1. LiZnCrAg2W7 in I-4, (101) surface: ML-r2SCAN specific surface energy 2.36 J m-2
2. AgK5P2 in P63/mmc, neutral vacant silver site (VAg), Ag-rich: ML-r2SCAN defect formation enthalpy ΔHf 1.38 eV
3. LaH2/Ge(110): ML-r2SCAN γ_int -0.21 J m-2
4. a-Al24.3Ge13.1O62.6: ML-r²SCAN+rVV10 (remark: a learned potential made the glass) energy of formation -2.63 eV atom⁻¹
5. (001) Sc6CSe5 surface in C2/m: ML-RPBE *CO adsorption energy ΔE from RPBE -1.14 eV
6. Ge/In0.125Al0.875P on GaAs(110): ML-HSE06 + SOC (remark: this method failed a lab check) valence band lineup (Ge measured from In0.125Al0.875P) 1.52 eV
7. GaAgTe2 in I-42d, antisite tellurium on the gallium sublattice (TeGa), Δμ at the growth limit of lowest defect ΔHf: ML-r²SCAN+rVV10 with HSE06 band edges (remark: further charges may be stable) formation energy (EF = Eg/2) 1.56 eV
8. Ga2Fe2Si in I4/mmm: ML-r2SCAN predicted band-gap energy 0.00 eV
9. a-GeSbTeS (atomic ratio Ge:Sb:Te:S = 16:30:40:14): ML-r²SCAN with HSE06's shift (remark: a learned potential made the glass; this method failed a lab check) predicted optical band gap Eg from the Tauc plot 0.61 eV
10. BaZrO3/KTaO3 on NdScO3(001): an ML model of a dielectric-dependent hybrid + SOC (remark: this method failed a lab check) conduction band lineup (KTaO3 measured from BaZrO3) -1.32 eV
11. KAlS2O8 in P-3m1: ML-HSE06 low-frequency dielectric constant 5.84
12. crystalline V3Al gate electrode on a-Al2O3: ML-r2SCAN (remark: a learned potential made the glass) unrelaxed interfacial separation energy per unit area 2.88 J m-2
13. AgSi2As3 in Cc: ML-r2SCAN conduction-band effective mass 0.181 m_0
14. Ir in Al at 400 K: ML-r2SCAN free energy of solute segregation to grain boundaries -0.63 eV
15. a-Hf33.6Al2.9O46.9N16.5: ML-r²SCAN with HSE06's shift (remark: a learned potential made the glass; this method failed a lab check) predicted optical band gap Eg from the Tauc plot 3.80 eV
16. Cr2Ti3C4 in C2/m: ML-PBEsol bulk modulus K 239 GPa
17. KGdCuO3 in Immm, (114) surface, from the bulk band edges: ML-r2SCAN ionization potential 4.17 eV
18. HgTlRb2Te2I2 in I-4, neutral vacant iodine site (VI), I-rich: ML-r²SCAN+rVV10 defect formation enthalpy ΔHf 1.90 eV
19. RuO2/H-terminated diamond(100): ML-r2SCAN γ_int 1.25 J m-2
20. a-Si0.7N0.3O2.15 gate dielectric on 1L MoS2: ML-r²SCAN with hybrid band edges (remark: a learned potential made the glass; this method failed a lab check) conduction band offset (Si0.7N0.3O2.15 relative to MoS2) 2.28 eV
21. In3SeS2 in P21/c, cesium at an interstitial site (Cs(i)), Δμ at the growth limit of lowest defect ΔHf: ML-r²SCAN+rVV10 with HSE06 band edges (remark: further charges may be stable) formation energy (EF = Eg/2) 2.47 eV
22. CuPd(110) on top of Sr-terminated SrHfO3(010) (orthorhombic perovskite structure): ML-r²SCAN+rVV10 with HSE06 band edges barrier height ΦBn 3.03 eV
23. MgTi2O5 in Cmcm: ML-r2SCAN (remark: without LO-TO splitting) highest optical phonon frequency at Γ 813 1/cm
24. Zn2PtY6 in P-62m: ML-r2SCAN Drude plasma energy ħΩ_p 2.35 eV
25. β-AlScO3/β-Ga2O3 interface, (010) orientation, at the in-plane lattice constant of β-Al0.5Ga1.5O3: an ML model of a dielectric-dependent hybrid + SOC (remark: this method failed a lab check) valence band lineup (β-AlScO3 measured from β-Ga2O3) 0.06 eV
26. HgH4 in I4/m: ML-r2SCAN bulk modulus K 14.0 GPa
27. amorphous As62Al38 oxide: an ML model of a learned potential density 3.26 g/cm3
28. Dy2RhGa3 in Fmmm, (110) surface: ML-r²SCAN+rVV10 E_vac − EF 3.89 eV
29. Rh2P/InAlP2(001): ML-r²SCAN with HSE06 band edges (remark: this method failed a lab check) barrier height ΦBn 1.11 eV
30. Hf2As in P-62m, (30-32) surface: ML-RPBE N adsorption energy (RPBE) -3.00 eV
31. LaScO3/BaxCa1−xSnO3 (x = 0.5) interface, (001) orientation, at the in-plane lattice constant of BaGeO3: an ML model of a dielectric-dependent hybrid + SOC (remark: this method failed a lab check) valence band lineup (LaScO3 measured from Ba0.5Ca0.5SnO3) 0.86 eV
32. a-Hf15.7Zr12.5Al7.5O57.9N6.4: ML-r²SCAN with HSE06's shift (remark: a learned potential made the glass; this method failed a lab check) predicted optical band gap Eg from the Tauc plot 4.24 eV